To the reader: each result here is what a machine-learned model estimates the named functional would give, not a calculation or measurement. Some random noise has been added.

If surrogate r2SCAN meta-GGA is used for the Ni interstitial at the interface between Sr (fcc) and Si(110) (remark: an idealized interface), the resulting dopant segregation energy (best interface site relative to the semiconductor interior, negative if the interface is preferred) is about -1.23 eV.
The surrogate r2SCAN meta-GGA result for the interfacial segregation energy of interstitial S located at the Si(001)/Zr$_{0.7}$La$_{0.3}$O$_{1.85}$ boundary (remark: an idealized interface; a learned potential made the glass) is about -2.0 eV.
With exchange and correlation described by surrogate r2SCAN+rVV10, the relaxed film-substrate work of separation for the Nb(110)/Ta$_{2}$C(01$\bar{1}$1) (anti-CdI2 structure) junction incorporating Cr at a coverage of 0.92 ML (remark: this method has passed no lab check, and failed one on pairs that react) is 4.8 J/m2.
If surrogate HSE06 hybrid DFT is used for a pair made of a Mn substitutional on Si and a Ti interstitial defect (Mn_Si–Ti_i) in tetragonal HfSiO4 (I4_1/amd), the resulting binding energy (neutral pair from neutral constituents, positive if bound) is 6.83 eV.
Surrogate r2SCAN meta-GGA predicts the interfacial dopant segregation energy for one H atom in an interstitial position at the interface between Sb and SiGe(001) (remark: an idealized interface) to be -1.03 eV.
Surrogate r2SCAN meta-GGA predicts the solute segregation energy (energy with the dopant at its preferred interface site less that with it in the semiconductor) for substitutional C on the Ge site placed at the C$_{49}$-TiSi$_{2}$ (C49)-on-Ge(110) interface (remark: an idealized interface) to be -1.6 eV.
Based on surrogate r2SCAN+rVV10, the relaxed work of separation for In(101) on Al-terminated AlB$_{2}$(0001) (aluminium diboride structure) with 4.3 atoms of N per square nanometre where the two meet (remark: this method has passed no lab check, and failed one on pairs that react) is estimated at about 0.9 J/m2.
What does surrogate HSE06 hybrid DFT give for the binding energy (positive if they attract) (between neutral defects) of a substitutional C dopant complexed with the vanadium interstitial in Ge? 1.5 eV.
With surrogate r2SCAN meta-GGA, the best-site segregation energy for Sc at an interstitial site at the Ru/Si(111) interface (remark: an idealized interface) is -2.8 eV.
Property: impurity-modified work of separation; system: an overlayer of Ir(111) on RuO$_{2}$(101) (rutile structure) with 1.0e15 N atoms per square centimetre at the buried interface (remark: not checked against measurements); surrogate r2SCAN meta-GGA value: 0.7 J/m2.
